Machine-learning estimates, not calculations

Within surrogate HSE06, P occupying one Si site in the first coordination shell of Cr at an interstitial site in 3C-SiC is found to have a binding energy (positive if they attract) (between neutral defects) of 0.33 eV.
Y on the Hf site beside substitutional Mo on the Hf sublattice in polar orthorhombic HfO2 was studied in ML-HSE06, where its binding energy (positive if they attract) (Mo_Hf(-1) + Y_Hf(-1) → Mo_Hf–Y_Hf(-2)) equals -0.09 eV.